At the ML-DFT-r2SCAN level, H in Au at 650 K shows a free energy of grain boundary segregation of -0.1 eV. At the ML-r²SCAN on a learned potential's paths level, migration of the O vacancy in HfTl2ZnCu2O5 (R3c, rhombohedral) (ion charge: -2, path: the easiest) shows a barrier height for migration of 0.7 eV. According to ML-DFT-r2SCAN, the Si–Te antisite pair in CeTeSi (Pmma, orthorhombic) (charge: 0) has an E_f (close antisite pair) of 2.0 eV. According to ML-r²SCANh, Na3Mg3Hf7TaN14 (R3, rhombohedral) (remark: without LO-TO splitting) has a highest Γ-point phonon frequency of 744 cm-1.